At the ML-DFT (r2SCAN) level, Sc5Ni6In (Immm) shows an estimated band gap of 0.00 eV.
At the ML-r2SCAN+rVV10 with HSE06 band edges level, the HgF₂ (110) [Fm3̄m]/BaHfN₂ (001) [P4/nmm] heterointerface shows a valence offset (film less substrate) of -2.24 eV.
According to ML-DFT (r2SCAN), LaTiTaO6 (P-1) has an electronic permittivity by r2SCAN of 4.52.
According to ML-DFT (r2SCAN), the (101) surface of K3MnO5 (P4/ncc) has an ionization potential of 4.26 eV.